Rough figures, taken from calculations and perturbed at random

- monoclinic HfZrO4 [Pc], complex formed by Al on the Zr site and F on the O site, ordered alloy structure: approximate hybrid DFT (HSE06) binding energy (positive if they attract) (Al_Zr(-1) + F_O(0) → Al_Zr–F_O(-1)) 0.32 eV
- monoclinic Ga2O3, complex formed by Ca on the Ga site and F on the O site: approximate hybrid DFT (HSE06) binding energy (positive if they attract) (Fermi level at the host's own trapped hole's level) 0.15 eV